Crystal & Space group & Case & Functional & Remark & Result \\
\hline
hexagonal AuSn(10-10)/B1 MgO(100), lattice match 2 & - & - & ML-r2SCAN+rVV10 & this method failed a lab check & work of separation 0.4 J m-2 \\
amorphous (La2O3)0.307(SiO2)0.366(TiO2)0.327 & - & - & ML-r2SCAN with HSE06's shift & a learned potential made the glass; this method failed a lab check & predicted Tauc-plot optical bandgap 4.7 eV \\
calcium molybdenum sulfide CaMo6S8 & R-3, no. 148 & (10-11) slab & ML-r²SCAN & - & work function Φ 4.6 eV \\
intermetallic Hf2In5(100) slab & P4/mbm, no. 127 & - & ML-r2SCAN+rVV10 & - & work function Φ 4.3 eV \\
calcium chromium oxide Ca3CrO6 & P21/c, no. 14 & V_{Ca} migration, ion charge: 2, path: the easiest & ML-HSE06 on a learned potential's paths & - & diffusion energy barrier 0.9 eV \\
F-43m InP(110) on P63/mmc TlInS2(0001) & - & - & ML-r2SCAN+rVV10 with HSE06 band edges & - & valence band step from TlInS2 to InP -0.5 eV \\
V3Si on amorphous ZrO2 & - & - & ML-r²SCAN & a learned potential made the glass & unrelaxed work of separation 3.0 J m-2 \\
Ge2 O5 Sr1 & C2/c, no. 15 & - & ML-r²SCAN & - & CBM effective mass 0.4 m_e \\